ML estimates for possibly hypothetical materials (not simulated directly):

According to ML-HSE06 + SOC, a Ga0.6875In0.3125As/Mg0.875Hg0.125S heterostructure on a (001) GaAs substrate (remark: this method failed a lab check) has a CBO (Hg0.125Mg0.875S − In0.3125Ga0.6875As) of 0.37 eV.

At the ML-r2SCAN+rVV10 level, AlPS4 in bilayer form (remark: this method failed a lab check) shows an energy per unit area required to separate the layers of 0.203 J/m^2.

According to ML-DFT (r2SCAN), AlMgBa (C2, No. 5) has an elastic shear modulus of 16.4 GPa.

At the ML-DFT (r2SCAN) level, ZnCu2Hf (P63/mmc, No. 194) shows an incompressibility of 143 GPa.

According to ML-DFT (r2SCAN), a (110)-oriented surface of NiZr3 (Fm-3m, No. 225) has a surface energy γ of 1.61 J/m^2.

At the ML-r2SCAN with HSE06 band edges level, Sr vacancy in Sr2SiO3F2 (P4/nmm) (in the growth that favours it most) (remark: further charges may be stable) shows a defect formation energy at mid-gap of -0.40 eV.

According to ML-DFT (r2SCAN), (W,Ti)O_x-inserted amorphous SiO2/HfO2 (inserted cations: 75% W, 25% Ti) (remark: a learned potential made the glass; this method failed a lab check; the HfO2 is largely crystalline) has a Vth change of -0.191 V.

At the ML-r2SCAN+rVV10 level, YAgRb2Cl6 (Fm-3m, No. 225) shows an incompressibility of 32.0 GPa.

According to ML-DFT (r2SCAN), a (111)-oriented surface of Fe6MnB2 (Immm, No. 71) has a H adsorption energy (r2SCAN) of -0.79 eV.

At the ML-DFT (r2SCAN) level, the (11-20) surface of InCrNbO7 (P-3) (from the bulk band edges) shows an IP of 8.66 eV.

According to ML-r2SCAN+rVV10, the neutral V_Te defect in Bi3ScTe6 (P21/m, No. 11) (Te-rich) has an energy of formation of 1.23 eV.

At the ML-DFT (r2SCAN) level, Pt4La4Ca3Sr3 (C2/m, No. 12) shows an unscreened plasma frequency of 1.84 eV.

At the ML-DFT (r2SCAN) level, MgCaLa2 (P4mm, No. 99) shows an unscreened plasma frequency of 2.61 eV.

According to ML-DFT (r2SCAN), ZnTb2S4 (Pnma, No. 62) has an electronic dielectric constant of 5.53.

According to ML-hybrid DFT (HSE06), the neutral V_O defect in Cd2MgO3 (Cc, No. 9) (O-rich) has an energy of formation of 3.15 eV.

According to ML-DFT (r2SCAN), Li2CuNi2Sc (Cmmm, No. 65) has an electron-phonon resistivity at 300 K of 11.4 μΩ·cm.

At the ML-r2SCAN+rVV10 with HSE06 band edges level, a film of TiAl(101) on LaInO3(001) shows a Schottky barrier Φ_n of 0.70 eV.

At the ML-DFT (PBEsol) level, NbTaS3 (Cmc21, No. 36) shows an elastic shear modulus of 59 GPa.

According to ML-r2SCAN with HSE06 band edges, interstitial N in Sr2TaN3 (Cmce) (remark: further charges may be stable) has a charge-state transition level (0/-) referenced to the VBM of 1.92 eV.

At the ML-r2SCAN+rVV10 with HSE06 band edges level, a film of Fm-3m TiN(100) on C2/m As2Te3(100) (remark: this method failed a lab check) shows a Schottky barrier Φ_n of 0.08 eV.

At the ML-HSE06 + SOC level, an In0.4375Al0.5625As0.8125Sb0.1875/InAs heterostructure on a (001) In0.5Al0.5As substrate (remark: this method failed a lab check) shows a VBO (In0.4375Al0.5625As0.8125Sb0.1875 − InAs) of -0.16 eV.

According to ML-r2SCAN+rVV10, K2Np2PuS6 (C2/m) has an unscreened plasma frequency of 0.41 eV.

At the ML-hybrid DFT (HSE06) level, N on S's site in Hf2ZrS6 (C2/m) (remark: further charges may be stable) shows a charge-state transition level (+/0) referenced to the VBM of 0.06 eV.

At the ML-r2SCAN+rVV10 level, CsLiHgS2 (Cmme) shows an effective mass (holes) of 1.45 mₑ.

At the ML-DFT (r2SCAN) level, BaPt3O6 (Cmmm) shows an effective mass (holes) of 0.86 mₑ.

According to ML-DFT (r2SCAN), La3VRu5 (R-3m) has a ΔE_f of -0.19 eV/atom.

At the ML-r2SCAN+U and HSE06 level, W3RhIrCu12TaO21 (P-1, No. 2) shows a total (electronic + ionic) dielectric constant of 13.1.

According to ML-r2SCAN+rVV10, amorphous aluminum scandium oxide (Sc/(Al+Sc) = 0.11) (remark: a learned potential made the glass) has a Young's modulus of 155 GPa.

At the ML-r2SCAN+rVV10 level, monolayer GaSe on Zr(10-10) shows an ideal work of separation (unrelaxed) of 5.28 J/m^2.

According to ML-DFT (r2SCAN), the (10-14) surface of Ca2HfMg2Mn2Al3 (R-3m) has a work function Φ of 3.31 eV.

According to ML-hybrid DFT (HSE06), ZnBaBr4 (I4/mcm, No. 140) has an estimated VBM–CBM gap of 4.96 eV.

At the ML-DFT (r2SCAN) level, Bi2YLi2Na (P-3m1, No. 164) (at 300 K) shows an isotopically pure lattice thermal conductivity of 2.51 W/mK.